Properties predicted by machine learning for real and hypothetical materials (not calculations)

With ML-r²SCAN shifted to the HSE06 gap, we obtain for Li2SiOSe2 (space group Cmc21) an estimated absorption edge offset above Eg of 0.43 eV.
Calculations on ScSbSe3 (space group P21/m) with ML-r²SCAN+rVV10 shifted to the HSE06 gap yield an estimated absorption edge offset above Eg of 0.63 eV.
With ML-r²SCAN shifted to the HSE06 gap, we obtain for CsKTeO4 (space group I4mm) an estimated absorption edge offset above Eg of 0.65 eV.
With ML-r²SCAN+rVV10 shifted to the HSE06 gap, we obtain for PaHBr2Cl4 (space group P-1) an estimated absorption edge offset above Eg of 0.18 eV.
Calculations on CaDy2S4 (space group Pnma) with ML-r²SCAN shifted to the HSE06 gap + SOC (remark: 4f levels left out) yield an estimated absorption edge offset above Eg of 0.77 eV.
Calculations on K2SnAs2 (space group Ibam) with ML-r²SCAN+rVV10 shifted to the HSE06 gap yield an estimated absorption edge offset above Eg of 0.30 eV.
Calculations on Tl8H9IO2 (space group Cmc21) with ML-r²SCAN+rVV10 shifted to the HSE06 gap yield an estimated absorption edge offset above Eg of 0.22 eV.
With ML-r²SCAN+U shifted to the HSE06 gap, we obtain for K2Mn(CO3)2 (space group R-3m) an estimated absorption edge offset above Eg of 0.80 eV.
With ML-r²SCAN shifted to the HSE06 gap, we obtain for AgPaGeO5 (space group C2/c) an estimated absorption edge offset above Eg of 0.24 eV.
With ML-r²SCAN shifted to the HSE06 gap, we obtain for SbH2F3 (space group C2/c) an estimated absorption edge offset above Eg of 0.18 eV.
Calculations on BaCuCaF7 (space group Pm) with ML-r²SCAN shifted to the HSE06 gap yield an estimated absorption edge offset above Eg of 0.04 eV.
With ML-r²SCAN+rVV10 shifted to the HSE06 gap, we obtain for C20H17GeN (space group P-1) an estimated absorption edge offset above Eg of 0.05 eV.
Calculations on Ca2CoAlS5 (space group P1) with ML-r²SCAN+U shifted to the HSE06 gap yield an estimated absorption edge offset above Eg of 0.09 eV.
Calculations on Mg3Ge4O10(O2) (space group Cc) with ML-r²SCAN+rVV10 shifted to the HSE06 gap yield an estimated absorption edge offset above Eg of 0.15 eV.
Calculations on K3Cu3Nb2Se8 (space group C2/c) with ML-r²SCAN+rVV10 shifted to the HSE06 gap yield an estimated absorption edge offset above Eg of 0.18 eV.
Calculations on C8H12CoN6O6 (space group P-1) with ML-r²SCAN+rVV10 shifted to the HSE06 gap yield an estimated absorption edge offset above Eg of 0.32 eV.
With ML-r²SCAN+rVV10 shifted to the HSE06 gap, we obtain for Sr4Li3As5 (space group P2/c) an estimated absorption edge offset above Eg of 0.53 eV.
Calculations on P15H10Se3 (space group Cc) with ML-r²SCAN+rVV10 shifted to the HSE06 gap yield an estimated absorption edge offset above Eg of 0.15 eV.
Calculations on RbCd4AsP2 (space group R-3m) with ML-r²SCAN+rVV10 shifted to the HSE06 gap yield an estimated absorption edge offset above Eg of 0.11 eV.
With ML-r²SCAN shifted to the HSE06 gap, we obtain for CaTi(BO3)2 (space group R-3m) an estimated absorption edge offset above Eg of 0.30 eV.
With ML-r²SCAN+rVV10 shifted to the HSE06 gap, we obtain for C14H18I2N2P2 (space group P21) an estimated absorption edge offset above Eg of 0.06 eV.
Calculations on Rb2Nb2P2Se11 (space group P21/m) with ML-r²SCAN+rVV10 shifted to the HSE06 gap yield an estimated absorption edge offset above Eg of 0.12 eV.
With ML-r²SCAN+rVV10 shifted to the HSE06 gap, we obtain for Na3SbSn2S8 (space group P-1) an estimated absorption edge offset above Eg of 0.18 eV.
With ML-r²SCAN shifted to the HSE06 gap, we obtain for K4NiO4 (space group P42/nmc) an estimated absorption edge offset above Eg of 0.03 eV.